# Approximate values from a learned model for possibly hypothetical materials

Sn4GeS6 [Cmce]
functional: ML-r²SCAN+rVV10 shifted to the HSE06 gap
long-wavelength Δn: 0.191

NbFeBr4 [I41/a]
functional: ML-r²SCAN+U shifted to the HSE06 gap
long-wavelength Δn: 0.132

tetragonal ZnBeS2 (zinc beryllium sulfide) [I-42d, #122]
functional: ML-r²SCAN shifted to the HSE06 gap
long-wavelength Δn: 0.0189

monoclinic Na5BiW4O16 (sodium bismuth tungsten oxide) [C2/c, #15]
functional: ML-r²SCAN shifted to the HSE06 gap + spin-orbit coupling
long-wavelength Δn: 0.029

tetragonal LaBiV2O8 (lanthanum bismuth vanadium oxide) [I-4m2, #119]
functional: ML-r²SCAN shifted to the HSE06 gap
long-wavelength Δn: 0.181

tetragonal Rb2BaNp2O7 (rubidium barium neptunium oxide) [I-4m2, #119]
functional: ML-r²SCAN shifted to the HSE06 gap
long-wavelength Δn: 0.046

monoclinic KGa5Nb4O18 (potassium gallium niobium oxide) [Cm, #8]
functional: ML-r²SCAN shifted to the HSE06 gap
long-wavelength Δn: 0.055

Fr2NpF6 [P-3m1]
functional: ML-r²SCAN shifted to the HSE06 gap
long-wavelength Δn: 0.0232

monoclinic Sr3CeTh2P6 (strontium cerium thorium phosphide) [C2/m, #12]
functional: ML-r²SCAN+rVV10 shifted to the HSE06 gap
long-wavelength Δn: 0.28

orthorhombic B5BrO9Sr2 [Pnn2, #34]
functional: ML-r²SCAN shifted to the HSE06 gap
long-wavelength Δn: 0.030

monoclinic GdGe2O7Sc [P2_1/c, #14]
functional: ML-r²SCAN shifted to the HSE06 gap
long-wavelength Δn: 0.043

orthorhombic Cu4F6O3Sr2 [Cmce, #64]
functional: ML-r²SCAN shifted to the HSE06 gap
long-wavelength Δn: 0.234

Cs3Sc4PaSn2S16 [P21]
functional: ML-r²SCAN+rVV10 shifted to the HSE06 gap
long-wavelength Δn: 0.135

monoclinic H6N4P12 [C2/c, #15]
functional: ML-r²SCAN+rVV10 shifted to the HSE06 gap
long-wavelength Δn: 0.233

trigonal LiBiZnCl6 (lithium bismuth zinc chloride) [P-31c, #163]
functional: ML-r²SCAN shifted to the HSE06 gap + spin-orbit coupling
long-wavelength Δn: 0.034

triclinic Cd8Mn3S5Te10Zn4 [P-1, #2]
functional: ML-r²SCAN+rVV10 shifted to the HSE06 gap
long-wavelength Δn: 0.049